Estimates, from a fitted model

# ML-estimated total thermal conductivity [W/(m K)]; ML-estimated Debye temperature θ_D [K]; ML-estimated atomic volume Ω [Å^3]; ML-estimated incompressibility [gigapascals]; ML-estimated enthalpy of formation from the elements [eV/atom]
Si3P4N = 10.3 523 16.63 80 -0.32
ScPV = 17.5 493 15.64 130 -1.17
Ca1.004Mg0.982Fe0.0108In0.0002Mn0.003C2O6 = 5.7 580 10.60 100 -2.39
EuRb2SiSe4 = 0.89 164 31.6 23 -1.47
TiSiTe3 = 1.47 197 27.7 35 -0.55
Lu2Co12P7 = 3.44 455 11.98 190 -0.79
Ca4EuAl3S10 [Cm] = 1.32 318 23.0 53 -1.98
Be2SiSnAs4 = 15.6 387 20.3 77 -0.22